BaZnO₂ [Pnma] by ML-r2SCAN => ε_inf 4.03